Surrogate-model predictions

Pm-3m Fe4N(110) on P4/nmm NdSF(001) by surrogate r2SCAN+rVV10 (remark: this method failed a lab check: work of separation) -> interfacial work of separation 1.8 J/m^2
AgYTe$_{2}$(001)/SnTe(100) by surrogate r2SCAN+rVV10 -> interfacial work of separation 0.4 J/m^2
K(110) deposited on quartz-structured GeO$_{2}$(0001) by surrogate r2SCAN+rVV10 (remark: this method failed a lab check: a work of adhesion's change between two substrates) -> interfacial work of separation 0.9 J/m^2
Pm-3m TbZn(110) on P-3m1 ThCu2P2(0001) by surrogate r2SCAN+rVV10 (remark: this method failed a lab check: work of separation) -> interfacial work of separation 2 J/m^2
Pd$_{3}$Te$_{2}$(110)/Ga$_{2}$Te$_{5}$(100) by surrogate r2SCAN+rVV10 (remark: this method failed a lab check: work of separation) -> interfacial work of separation 0.8 J/m^2
CdTe(110)/Sc$_{2}$S$_{3}$(001) by surrogate r2SCAN+rVV10 -> interfacial work of separation 0.4 J/m^2
HfN(100)/CuScO$_{2}$(10$\bar{1}$0) by surrogate r2SCAN+rVV10 (remark: this method failed a lab check: work of separation) -> interfacial work of separation 1.7 J/m^2
Ce(111) deposited on Ta-terminated ε-TaN-structured TaN(0001) by surrogate r2SCAN+rVV10 (remark: this method has passed no lab check, and failed one on pairs that react) -> interfacial work of separation 4 J/m^2
Mo$_{2}$C(010)/fcc Co(110) by surrogate r2SCAN+rVV10 -> interfacial work of separation 4 J/m^2
SrSn(111)/NbAs(103) by surrogate r2SCAN+rVV10 -> interfacial work of separation 1.3 J/m^2
Fm-3m Ni(100) on P63/mmc Ti2AlC(0001) by surrogate r2SCAN+rVV10 -> interfacial work of separation 5.3 J/m^2
Fm-3m Pt(111) on Cmcm YSi(010) by surrogate r2SCAN+rVV10 -> interfacial work of separation 4 J/m^2
ThRh$_{3}$(111)/TbAs(100) by surrogate r2SCAN+rVV10 -> interfacial work of separation 2.5 J/m^2
FeRh(111)/Ni$_{2}$In$_{3}$(0001) by surrogate r2SCAN+rVV10 -> interfacial work of separation 3.4 J/m^2
WN(10$\bar{1}$0)/TiSi$_{2}$(021) [Cmcm] by surrogate r2SCAN+rVV10 -> interfacial work of separation 1.4 J/m^2
Cmce Ga(001) on I4/mmm NbGa3(001) by surrogate r2SCAN+rVV10 -> interfacial work of separation 2.3 J/m^2